Estimates, from a fitted model

Columns: ML-estimated band gap [electronvolts]; ML-estimated highest optical phonon frequency [cm⁻¹]; ML-estimated Debye temperature [K]; ML-estimated melting point [K]
V$_{0.8}$Ta$_{0.2}$S$_{1.82}$Te$_{0.16}$ = 0.31 440 290 1400
V3BPb3O12 = 2.65 1200 290 1100
PCl2As = 2.81 490 160 340
SrY$_{0.04}$Dy$_{0.96}$CuSe$_3$ = 2.01 200 230 1500
Nd$_{1.464}$Eu$_{0.366}$Ta$_{15}$O$_{32}$ = 0.42 810 410 2100
AgSmS$_2$ = 2.17 280 240 1500
RbMnGa$_{12}$As$_2$P$_{11}$ = 1.55 400 360 1400
La$_{0.02}$Pr$_{0.98}$Br$_3$ (P6$_3$/m) = 4.82 170 170 990
CaS$_9$Ge$_4$ = 2.97 450 270 1100
VY(MoO4)2 = 1.19 880 420 1500
LiNiBO3 (P-1) = 4.05 1300 630 1600
Na$_{2.95}$K$_{0.05}$Fe$_2$SbO$_6$ = 2.17 640 480 1500
NdSmCuO$_4$ = 1.65 560 400 2000
CeSnS2Br2 = 1.84 330 190 1000
Tl$_3$Ho(AsSe$_4$)$_2$ = 1.26 290 150 800
Bi$_3$Rh$_2$IS$_7$ = 0.75 340 200 1200
CdSn2TeS4 = 1.60 330 190 990
Pb2BiSe2I2.95Cl0.05 (Cmcm) = 1.34 180 120 830
Cu$_{2.03}$Zn$_{1.04}$Sn$_{0.132}$Ge$_{0.528}$Si$_{0.31}$Se$_4$ = 1.45 380 260 1200
As5TaO7 (P21/c) = 2.82 820 270 940
BaMg$_2$N$_2$ = 2.32 510 450 1600
K$_5$Se$_3$ = 1.52 170 200 1100
Na$_2$ZnGeSe$_4$ = 2.38 300 210 1000
Li2TeW0.3Ir0.7O6 = 1.85 850 420 1200
CaNi(MoO$_4$)$_2$ = 2.48 930 390 1500
Ga$_4$GeSe$_7$ = 2.48 300 230 1100
Ag$_3$Sb$_{0.2}$As$_{0.8}$S$_3$ = 2.02 360 140 750
Ga$_2$Se$_{0.5}$Te$_{2.5}$ = 1.19 260 200 1100
K$_2$SeI$_6$ = 1.32 190 110 660
Cu$_{1.9982}$Ag$_{0.0618}$Zn$_{1.02}$Ge$_{0.57}$Si$_{0.41}$Se$_4$ (I$\bar{4}$) = 1.57 390 260 1200
Hf$_{0.94}$Co$_{0.06}$S$_2$ = 1.93 340 230 1800
Pr2EuMn2Te6 = 0.71 190 180 1500